Surrogate-model predictions

Task: estimate the estimated HSE06 result for Sb_int in the +1 charge state in WS2 (P63/mmc) (bulk 2H).
Answer: diffusion barrier 0.92 eV

Q: What does estimated r2SCAN give for Pd_i in charge state +1 in GaP (F-43m) (zinc-blende)?
A: The long-range migration barrier is 0.35 eV.

Q: What does estimated HSE06 give for Mg on C's site next to S on C's site in 4H-SiC (remark: shallow levels aren't counted)?
A: The distance of the +3/+2 level below the conduction band is 2.95 eV.

Q: What does ML-predicted HSE06 give for the nearest-neighbour configuration of substitutional B on the Ti site and Ca at a site normally held by Ti in rutile TiO2?
A: The binding energy evaluated at mid-gap is 0.25 eV.

Q: What does surrogate HSE06 give for a nearest-neighbor pair of interstitial Mn and a vacant Al site in rhombohedral LaAlO3?
A: The energy gain upon v_Al(-3) + Mn_i(+2) → v_Al–Mn_i(-1) is 2.89 eV.

Q: What does estimated HSE06 give for a Ni interstitial beside B on the Hf site in baddeleyite-type HfO2 (remark: shallow levels aren't counted)?
A: The (+2/+1) level measured from the valence band maximum is 1.59 eV.

Q: What does ML-HSE06 give for Sc_i in the +3 charge state in Ga2O3 (C2/m) (β-phase)?
A: The kinetic barrier to long-range diffusion is 0.85 eV.

Q: What does surrogate HSE06 give for the first-neighbour pair formed by F occupying one N site and F substituting for N in h-BN (P63/mmc)?
A: The binding energy associated with F_N(-1) + F_N(-1) → F_N–F_N(-2) is 1.7 eV.

Q: What does ML-predicted r2SCAN give for Au(i) in the +1 charge state in germanium?
A: The hopping barrier for long-range diffusion is 0.17 eV.

Task: estimate the ML-predicted r²SCAN result for vanadium migration by the interstitial mechanism in ZnS (F-43m) (zinc-blende, charge +2).
Answer: migration barrier 1.26 eV

Q: What does ML-HSE06 give for the Co_i defect and an extra Co atom between lattice sites side by side in diamond cubic Si (Fd-3m)?
A: The binding energy when E_F lies at the conduction band's bottom is 0.52 eV.

Q: What does ML-HSE06 give for the Zr-on-Ga substitution with substitutional Nb on the Ga site as its nearest neighbour in wurtzite GaN?
A: The binding energy (positive if they attract) (Nb_Ga(0) + Zr_Ga(+1) → Nb_Ga–Zr_Ga(+1)) is 0.35 eV.